# Machine-learning estimates for possibly hypothetical materials

[ML-r2SCAN+rVV10] film of B13C2 (01-15) on TbNiSb (110): shortest nearest-neighbour distance across the interface = 1.99 angstrom
[ML-r2SCAN+rVV10] film of Na3PaF8 (110) on TiO2 (101) [I41/amd]: shortest nearest-neighbour distance across the interface = 2.09 angstrom
[ML-r2SCAN+rVV10] film of Na (110) on MgCN2 (01-12): shortest nearest-neighbour distance across the interface = 2.58 angstrom
[ML-r2SCAN+rVV10] film of MgO2H2 (0001) on MoP2 (111): shortest nearest-neighbour distance across the interface = 2.47 angstrom
[ML-r2SCAN+rVV10] film of CaWO4 (112) on K2O (111): shortest nearest-neighbour distance across the interface = 2.58 angstrom
[ML-r2SCAN+rVV10] film of NiAl (110) on BaMg2Sb2 (0001): shortest nearest-neighbour distance across the interface = 2.54 angstrom
[ML-r2SCAN+rVV10] P6/mmm BaAg5(11-21) on P63/mmc MnBi(10-10): shortest nearest-neighbour distance across the interface = 2.76 angstrom
[ML-r2SCAN+rVV10] film of GeAsSe (001) on Cu2ZnSnS4 (100): shortest nearest-neighbour distance across the interface = 3.11 angstrom
[ML-r2SCAN+rVV10] film of NbAs (001) on HfGeTe4 (010): shortest nearest-neighbour distance across the interface = 2.69 angstrom
[ML-r2SCAN+rVV10] film of PtSe2 (0001) on rhombohedral GeTe (11-20): shortest nearest-neighbour distance across the interface = 3.16 angstrom
[ML-r2SCAN+rVV10] P-6m2 TaN(10-11) on Fd-3m Ge(111): shortest nearest-neighbour distance across the interface = 2.55 angstrom
[ML-r2SCAN+rVV10] film of Cu2HgSiSe4 (110) on BaSnO3 (100): shortest nearest-neighbour distance across the interface = 1.99 angstrom
[ML-r2SCAN+rVV10] film of Cu2SnTe3 (101) on Ba2TiO4 (10-1): shortest nearest-neighbour distance across the interface = 1.94 angstrom
[ML-r2SCAN+rVV10] Fm-3m CaO(100) on I41/amd BaCu2O2(100): shortest nearest-neighbour distance across the interface = 1.93 angstrom
[ML-r2SCAN+rVV10] film of Cu3Al (100) on HfS2 (0001): shortest nearest-neighbour distance across the interface = 2.29 angstrom
[ML-r2SCAN+rVV10] P42/mnm CoGa3(100) on Fm-3m TaN(100): shortest nearest-neighbour distance across the interface = 2.15 angstrom
[ML-r2SCAN+rVV10] film of TaTe4 (100) on WO3 (001): shortest nearest-neighbour distance across the interface = 2.68 angstrom
[ML-r2SCAN+rVV10] film of NaMgF3 (010) on PtSe2 (0001): shortest nearest-neighbour distance across the interface = 2.91 angstrom
[ML-r2SCAN+rVV10] Pm-3m VIr3(110) on R-3m Bi(0001): shortest nearest-neighbour distance across the interface = 2.74 angstrom
[ML-r2SCAN+rVV10] C2/m NbTe2(20-1) on Pnma NiSi(111), fit 2: shortest nearest-neighbour distance across the interface = 2.50 angstrom
[ML-r2SCAN+rVV10] film of CaMoO4 (101) on BaSiO3 (001): shortest nearest-neighbour distance across the interface = 2.26 angstrom
[ML-r2SCAN+rVV10] film of ScNiSb (100) on Bi2Al4O9 (010): shortest nearest-neighbour distance across the interface = 1.85 angstrom
[ML-r2SCAN+rVV10] film of Sc3InN (110) on PrMg2 (100), lattice match 2: shortest nearest-neighbour distance across the interface = 2.55 angstrom
[ML-r2SCAN+rVV10] film of LiO (10-12) on CuGaSe2 (110): shortest nearest-neighbour distance across the interface = 1.89 angstrom
[ML-r2SCAN+rVV10] film of Ti3AlC2 (0001) on cubic SrZrO3 (110): shortest nearest-neighbour distance across the interface = 2.02 angstrom
[ML-r2SCAN+rVV10] film of YSb (100) on hexagonal MoTe2 (0001): shortest nearest-neighbour distance across the interface = 3.52 angstrom
[ML-r2SCAN+rVV10] film of Fe (110) on ZnSnF6 (01-12): shortest nearest-neighbour distance across the interface = 1.97 angstrom
[ML-r2SCAN+rVV10] film of CdP2 (100) on Cs2SnCl6 (110): shortest nearest-neighbour distance across the interface = 2.77 angstrom
[ML-r2SCAN+rVV10] P63/mmc Co(0001) on Pnma SrZrO3(001): shortest nearest-neighbour distance across the interface = 1.98 angstrom
[ML-r2SCAN+rVV10] film of PrScO3 (001) on Si (100): shortest nearest-neighbour distance across the interface = 1.71 angstrom
[ML-r2SCAN+rVV10] film of Ta (110) on WC (10-11): shortest nearest-neighbour distance across the interface = 2.31 angstrom
[ML-r2SCAN+rVV10] Pm-3m Fe4N(110) on I4/mmm BaO2(001): shortest nearest-neighbour distance across the interface = 1.79 angstrom